ML-r2SCAN+rVV10 predicts that the TaY2(031) surface (Immm) has a surface energy σ of 1.39 J m-2.

ML-r²SCAN predicts that crystalline Nb3HfN4 on top of a-HfO2 (remark: a learned potential made the glass) has a work per unit area to separate the interface without relaxation of 2.02 J m-2.

ML-r²SCAN gives the (111) surface of Bi2NF3 (P42/mcm) a surface energy σ of 0.33 J m-2.

ML-GGA-PBEsol gives Mg5Rh4Ge10 (P4/mbm) a bulk resistivity at room temperature of 64 μΩ cm.